* CuIr3 [I4/mmm], (110) surface: ML-r²SCAN E$_{vac}$ − E$_F$ 4.97 eV
* Ho$_2$ThNi$_3$Rh$_6$(221) surface [P4/mmm, tetragonal]: ML-GGA-PBEsol E$_{vac}$ − E$_F$ 3.90 eV
* SiC4N4H10 [C2/c], (11-2) surface: ML-r²SCAN IP 6.06 eV
* Cs9UTi2S12 [Cmmm], (131) surface, from the bulk band edges: ML-HSE IP 4.21 eV
* amorphous indium titanium aluminum oxynitride (Ti/(In+Ti+Al) = 0.21, Al/(In+Ti+Al) = 0.07, N/(N+O) = 0.56): ML-r2SCAN with HSE06's shift (remark: a learned potential made the glass; this method failed a lab check) estimated band gap energy by the Tauc method 2.07 eV
* CsPo2O6 [Fd-3m]: ML-r²SCAN ω$_p$ 2.14 eV
* K$_7$O$_2$Cl$_3$ [I4/mmm, tetragonal]: ML-r2SCAN+rVV10 m$_e$* 0.48 m_0
* Hg$_2$Ge$_2$AsP$_3$ [C2, monoclinic], carbon-on-phosphorus substitution: ML-HSE (remark: further charges may be stable) (0/-1) thermodynamic transition level above the valence band edge 0.02 eV